Predictions of a model fitted to DFT for real and hypothetical materials.

Calculations on Y substituting for Al (YAl) in ordered Ga₀.₈₇₅Al₀.₁₂₅Sb (F4̄3m, #216) with an ML model of the study of a defect (r2SCAN+rVV10, against HSE06's band edges) (remark: further charges may be stable) yield an energy of formation of the defect with the Fermi energy at the gap centre, in the growth limit that favours it of 2.14 eV.
With ML-r2SCAN with HSE06 band edges, we obtain for Ti substituting for Zr (TiZr) in polar orthorhombic ZrO₂ (in the growth that favours it most) (remark: further charges may be stable) an E_form (EF at midgap) of 0.76 eV.
Calculations on Na substituting for Hg (NaHg) in BaHgZn₃Te₅ (P2₁3, #198) (in the growth that favours it most) with ML-r2SCAN with HSE06 band edges (remark: further charges may be stable) yield an E_form (EF at midgap) of 0.20 eV.
Calculations on a Ta-on-La antisite defect (TaLa) in Sr₂LaTaO₆ (P2₁/c, #14) (in the growth that favours it most) with ML-r2SCAN with HSE06 band edges (remark: further charges may be stable) yield an E_form (EF at midgap) of -2.08 eV.
Calculations on Ta on Cu's site in Cu3TaTe4 (P-43m) (in the growth that favours it most) with ML-r2SCAN+rVV10 with HSE06 band edges (remark: further charges may be stable) yield an E_form (EF at midgap) of 2.12 eV.
Calculations on Sr substituting for Ca (SrCa) in perovskite CaHfS₃ (in the growth that favours it most) with ML-r2SCAN with HSE06 band edges (remark: further charges may be stable) yield an E_form (EF at midgap) of 0.11 eV.
With an ML model of the study of a defect (r2SCAN+rVV10, against HSE06's band edges), we obtain for Zn substituting for In (ZnIn) in InGa₂As₃ (Cc, #9) (remark: further charges may be stable) an energy of formation of the defect with the Fermi energy at the gap centre, in the growth limit that favours it of 0.02 eV.
Calculations on a vacant N site (VN) in F₂CrN₃ (P1̄, #2) (in the growth that favours it most) with ML-r2SCAN with HSE06 band edges (remark: further charges may be stable) yield an E_form (EF at midgap) of 1.71 eV.
Calculations on Ca on Li's site in CaLiBi (P63mc) (in the growth that favours it most) with ML-r2SCAN+rVV10 with HSE06 band edges (remark: further charges may be stable) yield an E_form (EF at midgap) of 0.86 eV.
Calculations on Al substituting for Hf (AlHf) in HfO₂ (P4₂/mnm, #136) (in the growth that favours it most) with ML-r2SCAN with HSE06 band edges (remark: further charges may be stable) yield an E_form (EF at midgap) of 0.68 eV.
With an ML model of the study of a defect (r2SCAN, against HSE06's band edges), we obtain for Pt substituting for Ge (PtGe) in SrAl₂GeN₄ (I4̄2m, #121) (remark: further charges may be stable) an energy of formation of the defect with the Fermi energy at the gap centre, in the growth limit that favours it of 6.01 eV.
With ML-r2SCAN with HSE06 band edges, we obtain for As on Ge's site in BaCu2GeS4 (P3121) (in the growth that favours it most) (remark: further charges may be stable) an E_form (EF at midgap) of 1.10 eV.
With ML-r2SCAN with HSE06 band edges, we obtain for F on O's site in K2Na2Li2Ge2O7 (P21/c) (in the growth that favours it most) (remark: further charges may be stable) an E_form (EF at midgap) of 0.72 eV.
With ML-r2SCAN+rVV10 with HSE06 band edges, we obtain for a native P interstitial (Pᵢ) in Ba₃In₂P₄ (Pmmm, #47) (in the growth that favours it most) (remark: further charges may be stable) an E_form (EF at midgap) of 1.01 eV.
Calculations on an Al-on-Cu antisite defect (AlCu) in CuAl₃As₂Se₂ (P4̄m2, #115) (in the growth that favours it most) with ML-r2SCAN with HSE06 band edges (remark: further charges may be stable) yield an E_form (EF at midgap) of 1.36 eV.
With an ML model of the study of a defect (r2SCAN, against HSE06's band edges), we obtain for interstitial P (Pᵢ) in orthorhombic perovskite BaTiO₃ (remark: further charges may be stable) an energy of formation of the defect with the Fermi energy at the gap centre, in the growth limit that favours it of 1.29 eV.
With an ML model of the study of a defect (r2SCAN, against HSE06's band edges), we obtain for interstitial Co (Coᵢ) in La₃BiO₆ (R3̄, #148) (remark: further charges may be stable) an energy of formation of the defect with the Fermi energy at the gap centre, in the growth limit that favours it of 2.70 eV.
With ML-r2SCAN+rVV10 with HSE06 band edges, we obtain for a vacant P site (VP) in Rb₃Al₂P₃ (P2₁/m, #11) (in the growth that favours it most) (remark: further charges may be stable) an E_form (EF at midgap) of 0.97 eV.
With ML-r2SCAN with HSE06 band edges, we obtain for Cl substituting for O (ClO) in Bi₂P₄O₁₃ (C2/c, #15) (in the growth that favours it most) (remark: further charges may be stable) an E_form (EF at midgap) of 1.28 eV.
With an ML model of the study of a defect (r2SCAN, against HSE06's band edges), we obtain for Nb substituting for Hf (NbHf) in Hf₂(CN₂)N₂ (P3̄m1, #164) (remark: further charges may be stable) an energy of formation of the defect with the Fermi energy at the gap centre, in the growth limit that favours it of 0.84 eV.
With an ML model of the study of a defect (r2SCAN, against HSE06's band edges), we obtain for Tm substituting for Ce (TmCe) in Ce₂Nd₂O₇ (Cmcm, #63) (remark: further charges may be stable) an energy of formation of the defect with the Fermi energy at the gap centre, in the growth limit that favours it of 0.65 eV.
Calculations on a Pt-on-Mg antisite defect (PtMg) in double perovskite La₂MgPtO₆ (in the growth that favours it most) with ML-r2SCAN with HSE06 band edges (remark: further charges may be stable) yield an E_form (EF at midgap) of 2.16 eV.
With an ML model of the study of a defect (r2SCAN, against HSE06's band edges), we obtain for a native N interstitial (Nᵢ) in Cd₂TaN₃ (Cmc2₁, #36) (remark: further charges may be stable) an energy of formation of the defect with the Fermi energy at the gap centre, in the growth limit that favours it of 3.03 eV.
Calculations on a vacant Se site (VSe) in Na₄Se₃TiO₈ (C2/m, #12) (in the growth that favours it most) with ML-r2SCAN with HSE06 band edges (remark: further charges may be stable) yield an E_form (EF at midgap) of 1.40 eV.